Estimates from a network trained on simulations for materials that may not exist

ML-DFT-r2SCAN predicts that Rh3Pd2B2 [C2/m] has a D(E_F) of 0.77 per eV per atom.

ML-DFT-r2SCAN gives monoclinic PdBaSc₄ [No. 12] a D(E_F) of 0.89 per eV per atom.